Estimated by a model fitted to DFT

{"formula": "Pd7Se2(001) on top of Ti6Ge5(010)", "xc": "ML-predicted r2SCAN+rVV10", "interface separation energy [J m-2]": 3.63}
{"formula": "AgCu2PS4(110) on top of FeAs2(010)", "xc": "ML-predicted r2SCAN+rVV10", "interface separation energy [J m-2]": 0.63}